Machine-learning estimates, not calculations

At the ML-estimated r²SCAN+rVV10 level, cubic PaAs(100) on tetragonal BaNb7O9(001) shows an ideal work of separation of 2.34 J/m².